Output of a DFT surrogate (not first-principles results):

We ran ML-r²SCAN+rVV10 on amorphous C64H36 at 1.477 g/cm³ (remark: a learned potential made the glass) and found that its Young's modulus E is 61 GPa.
When amorphous Si₀.₆₈La₀.₃₂OxNy (N/(N+O) = 0.38) is calculated with ML-r²SCAN+rVV10 (remark: a learned potential made the glass), the Young's modulus E is 105 GPa.
When amorphous B₂₁Fe₃₉Ni₄₀ is calculated with ML-r2SCAN (remark: a learned potential made the glass; the modulus is about 15% above a fully relaxed glass's), the Young's modulus E is 154 GPa.
We ran ML-r²SCAN+rVV10 on amorphous Ti37La24Al21Co18 oxide (remark: a learned potential made the glass) and found that its Young's modulus E is 106 GPa.
When amorphous As₂₉P₁₃Se₅₈ is calculated with ML-r²SCAN+rVV10 (remark: a learned potential made the glass), the Young's modulus E is 15.7 GPa.
We ran ML-r²SCAN+rVV10 on amorphous ZrO₂-HfO₂-La₂O₃ (22.2 mol% HfO₂ and 5.8 mol% La₂O₃, balance ZrO₂) (remark: a learned potential made the glass) and found that its Young's modulus E is 132 GPa.
When amorphous S₂₆Se₃₉Ti₃₅ is calculated with ML-r²SCAN+rVV10 (remark: a learned potential made the glass), the Young's modulus E is 49.0 GPa.
When amorphous SiO₂-La₂O₃ (31.6 mol% La₂O₃, balance SiO₂) is calculated with ML-r²SCAN+rVV10 (remark: a learned potential made the glass), the Young's modulus E is 76 GPa.
We ran ML-r²SCAN+rVV10 on amorphous Al₆₃H₂₆N₁₁ (density 2.137 g/cm³) (remark: a learned potential made the glass) and found that its Young's modulus E is 98 GPa.
We ran ML-r²SCAN+rVV10 on amorphous Ba₂₈Ga₂₂Ge₃₅Se₁₅ (remark: a learned potential made the glass) and found that its Young's modulus E is 42.1 GPa.
We ran ML-r²SCAN+rVV10 on amorphous WO₃-SiO₂-Al₂O₃ (26.5 mol% SiO₂ and 10.5 mol% Al₂O₃, balance WO₃) (remark: a learned potential made the glass) and found that its Young's modulus E is 42.4 GPa.
We ran ML-r²SCAN+rVV10 on amorphous Bi61Zn39 oxide (remark: a learned potential made the glass) and found that its Young's modulus E is 49.2 GPa.